Machine-learning estimates, not calculations

ML-estimated r²SCAN+rVV10 gives cubic TbHg(110) deposited on hexagonal WC(11-20) a work of separation of 3.4 J/m².
ML-estimated r²SCAN+rVV10 predicts that tetragonal Ta3B2(111) deposited on tetragonal CoSn2(110) has a work of separation of 3.5 J/m².
ML-estimated r²SCAN+rVV10 predicts that rhombohedral Y2C(0001) deposited on hexagonal ZnO(10-10) (remark: this method failed a lab check: work of separation) has a work of separation of 3.1 J/m².
ML-estimated r²SCAN+rVV10 predicts that K(110) deposited on Zr-terminated CaZrO3(010) (remark: this method failed a lab check: a work of adhesion's change between two substrates) has a work of separation of 0.6 J/m².
ML-estimated r²SCAN+rVV10 gives tetragonal Nb4O5(100) deposited on cubic ZrRu(100) a work of separation of 4.4 J/m².
ML-estimated r²SCAN+rVV10 predicts that orthorhombic LaGaO3(110) deposited on orthorhombic PdF4(010) has a work of separation of 2.3 J/m².
ML-estimated r²SCAN+rVV10 gives orthorhombic ScGe(111) deposited on tetragonal Pt3Ge(112) a work of separation of 3.2 J/m².
ML-estimated r²SCAN+rVV10 gives cubic HoTl(100) deposited on tetragonal Zr5Te4(100) a work of separation of 1.6 J/m².
ML-estimated r²SCAN+rVV10 predicts that cubic V(110) deposited on rhombohedral AlF3(11-20) (remark: this method failed a lab check: work of separation) has a work of separation of 1 J/m².
ML-estimated r²SCAN+rVV10 predicts that tetragonal TaTe4(100) deposited on orthorhombic TiP2S6(110) (remark: this method failed a lab check: work of separation) has a work of separation of 0.3 J/m².
ML-estimated r²SCAN+rVV10 predicts that Ir(111) on VSi2(0001) (C40 structure) (remark: this method has passed no lab check, and failed one on pairs that react) has a work of separation of 5 J/m².
ML-estimated r²SCAN+rVV10 gives hexagonal ThIr5(11-21) deposited on orthorhombic SrCaSi(100) (remark: this method failed a lab check: work of separation) a work of separation of 2.5 J/m².
ML-estimated r²SCAN+rVV10 gives cubic HoRh(110) deposited on tetragonal W5Si3(110) a work of separation of 3.6 J/m².
ML-estimated r²SCAN+rVV10 gives cubic RuAl(100) deposited on tetragonal MoSi2(001) a work of separation of 5.9 J/m².
ML-estimated r²SCAN+rVV10 predicts that Ir(001) deposited on B-terminated TaB2(0001) (remark: this method has passed no lab check, and failed one on pairs that react) has a work of separation of 4.9 J/m².
ML-estimated r²SCAN+rVV10 predicts that Pm-3m HoHg(111) on Fm-3m TbTe(100) has a work of separation of 1.4 J/m².